A fitted model's guesses for materials that may not exist (not calculations):

With ML-r²SCAN, we obtain for γ0-Li2MgSiO4 an estimated band gap of 5.60 eV. Calculations on a Mg(0001)/PtSi(210) stack with ML-r²SCAN+rVV10 (remark: this method failed a lab check) yield a work of separation of 2.06 J/m². Calculations on Ag6TaTe4I3 [No. 146] with ML-PBE0 yield an estimated band gap of 2.62 eV. With ML-r²SCAN+rVV10, we obtain for (NH4)2Zn2As6O18·8H2O [No. 2] a mean electron effective mass of 0.52 m_e. Calculations on FrTl2AlF6 [No. 225] with ML-HSE yield an estimated band gap of 5.71 eV. Calculations on Ca3LaMn2Ir2Se12 [No. 12] with ML-HSE yield an estimated band gap of 0.00 eV. With ML-r²SCAN, we obtain for HfIn2Pd2Rh(0 1 0) surface [No. 14] an adsorption energy of Cl by r2SCAN of -1.53 eV. Calculations on LiInSi2Sb2O10 [P21/c] with ML-r²SCAN yield a mean lattice thermal conductivity with one isotope of each element at 300 K by the Boltzmann equation in r2SCAN of 2.35 W/(m K). With ML-r²SCAN+U, we obtain for Cu5PdTi5O14(CO4) [No. 1] an estimated band gap of 0.95 eV. Calculations on the interface between Sn3Mo and a-HfO2 with ML-r²SCAN (remark: a learned potential made the glass; this method failed a lab check) yield an effective work function of 4.22 eV. Calculations on Pnma SrRuO3(010) on F-43m ZnS(110) with ML-r²SCAN+rVV10 with HSE06 band edges (remark: this method failed a lab check) yield an electron barrier of 1.57 eV. Calculations on HfNbNi7Pd7 [P4/mmm] with ML-r²SCAN yield an estimated band gap of 0.00 eV. With ML-r²SCAN+rVV10, we obtain for CsPuH2Cl8 [No. 2] a hole mass of 10.2 m_e. With ML-HSE, we obtain for LiSi8As3(1 0 1) surface [No. 11] (from the bulk band edges) an ionization energy of 4.79 eV. With ML-r²SCAN+U on a learned potential's paths, we obtain for O migration by the vacancy mechanism in Al3VO6 [P-1] (charge: 3, path: the easiest) a migration barrier of 1.18 eV. Calculations on glassy Ga16Ge31Sb26Se27 (at.%) with ML-r²SCAN+D3 (remark: a learned potential made the glass) yield a formation energy of -0.14 eV/atom.